Formula & Symmetry & Case & Theory & Remark & Ionization energy [eV] \\
\hline
TbCsS$_2$ & #194 & (30$\bar{3}$1) face & ML-r²SCAN+rVV10 & 4f levels left out & 4.33 \\
NiLa$_3$SiS$_7$ & #1 & (1 0 1) face & ML-DFT-r2SCAN & - & 4.65 \\
InTlNaRbBr$_6$ & #5 & (1 0 0) face & ML-DFT-r2SCAN & - & 6.79 \\
PtSeS & #29 & (0 1 0) face & ML-DFT-r2SCAN & - & 5.71 \\